These calculated values have been blurred a little, so none is exact.

Question: For the interface of Al0.5Ga0.5As on GaAs(001), what is the CBO (Al₀.₅Ga₀.₅As − GaAs) in approximate r2SCAN meta-GGA? Answer: about 0.32 eV.
The table lists the approximate HSE06 hybrid DFT CBO (GaP − Si) for the interface of GaP on Si(001) as about 0.3 eV.
In the approximate HSE06 hybrid DFT description of the interface of GaAs on Ge(110), the CBO (GaAs − Ge) is about 0.0 eV.
With exchange and correlation described by approximate r2SCAN meta-GGA, the CBO (Si₀.₇₅Ge₀.₂₅ − Si) for the interface of Si0.75Ge0.25 on Si(001) (remark: the alloy is an ordered stand-in) is about 0.1 eV.
Method: approximate r2SCAN meta-GGA; property: CBO (GaP − Si); structure: the GaP/Si(001) heterointerface; value: about 0.4 eV.
For the Ge/Si(001) interface, we find the approximate r2SCAN meta-GGA CBO (Ge − Si) to be 0.23 eV.
The approximate HSE06 hybrid DFT number for the CBO (In₀.₅Ga₀.₅P − GaAs) of the interface of In₀.₅Ga₀.₅P grown on (001) GaAs is 0.19 eV.
Applied to the interface of In₀.₂₅Ga₀.₇₅N grown on (0001) GaN, approximate r2SCAN meta-GGA gives the CBO (In₀.₂₅Ga₀.₇₅N − GaN) as -0.58 eV.
Approximate r2SCAN meta-GGA | the GaP/Si(001) heterointerface | CBO (GaP − Si) | about 0.22 eV
With the approximate HSE06 hybrid DFT functional, the CBO (Ge − Si) for the Ge/Si(111) interface works out to about 0.4 eV.
Our approximate HSE06 hybrid DFT estimate of the CBO (In₀.₅Al₀.₅As − InP) for the interface of In₀.₅Al₀.₅As grown on (001) InP is 0.39 eV.
Density functional theory with approximate HSE06 hybrid DFT puts the CBO (Ge − Si) for the Ge/Si(001) interface at about 0.3 eV.
For the CBO (GaAs − Ge) for the interface of GaAs on Ge(110), the approximate HSE06 hybrid DFT value is 0.01 eV.
[approximate HSE06 hybrid DFT] The CBO (In₀.₅Al₀.₅As − InP) for the interface of In0.5Al0.5As on InP(001) is about 0.3 eV.
Here the CBO (In₀.₂₅Ga₀.₇₅As − GaAs) for the interface of In₀.₂₅Ga₀.₇₅As grown on (001) GaAs is given by approximate HSE06 hybrid DFT as about -0.3 eV.
Turning to the interface of Al₀.₅Ga₀.₅As grown on (001) GaAs, the approximate HSE06 hybrid DFT CBO (Al₀.₅Ga₀.₅As − GaAs) amounts to 0.3 eV.
Entry for the interface of InAs grown on (001) GaSb: approximate r2SCAN meta-GGA CBO (InAs − GaSb) = -0.8 eV.
